Crystal, Functional, Remark, Static dielectric constant
amorphous TaZrAlLaOx (Ta:Zr:Al:La = 42:32:14:12), ML-r2SCAN, a learned potential made the glass, 19.5